A fitted model's guesses

According to ML-r2SCAN+rVV10, KAsSe3 (space group P21) has a conduction-band effective mass of 0.58 m_e.

According to ML-r²SCAN, monoclinic Mo₂Hf₃Ca₃Rb₂S₁₃ (space group P2₁/m) has a predicted E_gap of 0.94 eV.